Predictions of a model fitted to DFT for known or invented materials:

Q: What does ML-DFT-PBEsol give for La₂N₂Se (space group C2/c, monoclinic)?
A: The formation energy per atom is -1.5 eV atom⁻¹.

Task: estimate the ML-r2SCAN+rVV10 with HSE06 band edges result for a Mg₂Si (111) (Fm3̄m)/Rb₂S₃ (100) (Cmc2₁) heterostructure.
Answer: hole barrier from Mg₂Si into Rb₂S₃ 1.6 eV

Q: What does ML-r2SCAN with HSE06 band edges give for a Zr₂Ag contact on InAs (100) (remark: this method failed a lab check)?
A: The n-type barrier height is -0.5 eV.

Task: estimate the ML-DFT-r2SCAN result for RuO2 on diamond(111).
Answer: interface energy 2.4 J/m^2

Q: What does ML-r2SCAN+rVV10 give for Li₂NdAmBr₄Cl₄ (space group P1̄, triclinic)?
A: The modulus of rigidity is 9 GPa.

Task: estimate the ML-r2SCAN+rVV10 result for amorphous Sc77Ti23 oxide (remark: a learned potential made the glass).
Answer: E_form -3.7 eV atom⁻¹

Q: What does ML-HSE06 + SOC give for the interface of InₓGa₁₋ₓSb (x = 0.0625) with InAs, pseudomorphic on In₀.₈₇₅Al₀.₁₂₅As(001) (remark: this method failed a lab check)?
A: The electron barrier from In₀.₀₆₂₅Ga₀.₉₃₇₅Sb into InAs is -0.9 eV.

Q: What does ML-DFT-r2SCAN give for an isolated Sn solute atom in Zr (zirconium) (space group P6₃/mmc, hexagonal)?
A: The enthalpy of solution from the pure element is -1.3 eV.